Estimates from a network trained on simulations for known or invented materials

1. CaGeP2 (I-42d): ML-r2SCAN me* 0.69 m_e
2. InAl2TiO6 (R-3): ML-r2SCAN+U me* 4.6 m_e